| Compound | Symmetry | Functional | ρ(300 K) [μΩ-cm] |
|---|---|---|---|
| MgOsSi3 | I4mm | ML-PBEsol with spin–orbit coupling | 42.0 |